Estimates for ideal, clean interfaces

1. FeAl$_6$(100)/ScNiBi(110): ML-predicted r2SCAN+rVV10 (remark: this method failed a lab check: work of separation) work of interfacial separation 2.2 J m⁻²
2. MgGeN$_2$(100)/AlInN$_2$(010) [wurtzite (10-10)]: ML-predicted r2SCAN+rVV10 work of interfacial separation 3.6 J m⁻²
3. tetragonal ZrO$_2$(101)/LuVO$_4$(100): ML-predicted r2SCAN+rVV10 work of interfacial separation 1.4 J m⁻²
4. BaS(100)/HfO$_2$(001) (Pbca): ML-predicted r2SCAN+rVV10 work of interfacial separation 1 J m⁻²
5. MoSi$_2$(110)/CaZn$_2$P$_2$(0001): ML-predicted r2SCAN+rVV10 (remark: this method failed a lab check: work of separation) work of interfacial separation 1.6 J m⁻²
6. Fm-3m PmPo(100) on P63/mmc Hf(0001): ML-predicted r2SCAN+rVV10 work of interfacial separation 2.1 J m⁻²
7. Sr(001) on Si-ended CoSi(111) (FeSi structure): ML-predicted r2SCAN+rVV10 (remark: this method has passed no lab check, and failed one on pairs that react) work of separation (WoS) 2.3 J m⁻²
8. YTaO$_4$(001)/trigonal GeO$_2$(10$\bar{1}$0): ML-predicted r2SCAN+rVV10 work of interfacial separation 2.7 J m⁻²
9. NbSe$_2$(0001)/BaMg$_2$Sb$_2$(0001): ML-predicted r2SCAN+rVV10 (remark: this method failed a lab check: work of separation) work of interfacial separation 0.7 J m⁻²
10. CuAu(101) deposited on rutile-structured TiO$_2$(110): ML-predicted r2SCAN+rVV10 (remark: this method failed a lab check: a work of adhesion's change between two substrates) work of separation (WoS) 1 J m⁻²
11. Hf(0001) deposited on W$_2$B(101): ML-predicted r2SCAN+rVV10 (remark: this method has passed no lab check, and failed one on pairs that react) work of separation (WoS) 5.3 J m⁻²
12. I4/mmm Pt2Si(101) on C2/c CaGa4O7(110): ML-predicted r2SCAN+rVV10 (remark: this method failed a lab check: work of separation) work of interfacial separation 1.6 J m⁻²
13. PdCoO$_2$(0001)/NdSb(100): ML-predicted r2SCAN+rVV10 work of interfacial separation 3.3 J m⁻²
14. Be(0001) on Sn-ended SrSnO3(010) (orthorhombic perovskite structure): ML-predicted r2SCAN+rVV10 (remark: this method failed a lab check: a work of adhesion's change between two substrates) work of separation (WoS) 2.4 J m⁻²
15. AlB2-type YSi$_2$(10$\bar{1}$0)/Zr(10$\bar{1}$0): ML-predicted r2SCAN+rVV10 work of interfacial separation 3.3 J m⁻²
16. Co$_2$MnGe(100)/Cr$_3$Si(100): ML-predicted r2SCAN+rVV10 work of interfacial separation 4.9 J m⁻²
17. Pnma NiGe(011) on C2 Ni5Ge3(110): ML-predicted r2SCAN+rVV10 work of interfacial separation 2.8 J m⁻²
18. monoclinic MoO$_2$(10$\bar{1}$)/Pd$_2$Si(11$\bar{2}$1): ML-predicted r2SCAN+rVV10 work of interfacial separation 1.6 J m⁻²
19. R-3m B13C2(01-12) on Cmcm Ta3N5(001): ML-predicted r2SCAN+rVV10 (remark: this method failed a lab check: work of separation) work of interfacial separation 3.4 J m⁻²
20. Sr$_3$P$_2$O$_8$(0001)/SnTe(111): ML-predicted r2SCAN+rVV10 work of interfacial separation 0.3 J m⁻²
21. Pnma Fe3C(010) on Pnma BaI2(001): ML-predicted r2SCAN+rVV10 (remark: this method failed a lab check: work of separation) work of interfacial separation 0.6 J m⁻²
22. Mg(0001) deposited on tetragonal zirconia-structured HfO$_2$(001): ML-predicted r2SCAN+rVV10 (remark: this method failed a lab check: a work of adhesion's change between two substrates) work of separation (WoS) 0.9 J m⁻²
23. CaH$_2$(001)/InAs(110): ML-predicted r2SCAN+rVV10 work of interfacial separation 0.9 J m⁻²
24. Cu$_3$Au(100)/Nb$_2$AlC(0001): ML-predicted r2SCAN+rVV10 work of interfacial separation 4.6 J m⁻²
25. BaHCl(001)/Cu$_3$TaTe$_4$(100): ML-predicted r2SCAN+rVV10 work of interfacial separation 0.4 J m⁻²
26. KF(100)/NiSi$_3$P$_4$(100): ML-predicted r2SCAN+rVV10 work of interfacial separation 0.2 J m⁻²
27. SiO$_2$(001) (P4$_1$2$_1$2)/Bi$_2$MgO$_6$(100): ML-predicted r2SCAN+rVV10 work of interfacial separation 2 J m⁻²
28. NbP(103)/Ta$_2$Ni(211): ML-predicted r2SCAN+rVV10 work of interfacial separation 4.2 J m⁻²
29. CoSn$_2$(101)/Ti(10$\bar{1}$0): ML-predicted r2SCAN+rVV10 work of interfacial separation 3.3 J m⁻²
30. tetragonal MoO$_2$(101)/Ti$_6$O(0001): ML-predicted r2SCAN+rVV10 work of interfacial separation 5.2 J m⁻²
31. Au(111)/K$_3$As(10$\bar{1}$0): ML-predicted r2SCAN+rVV10 (remark: this method failed a lab check: work of separation) work of interfacial separation 0.8 J m⁻²
32. Fd-3m YRh2(111) on Fm-3m VH2(111): ML-predicted r2SCAN+rVV10 work of interfacial separation 2.6 J m⁻²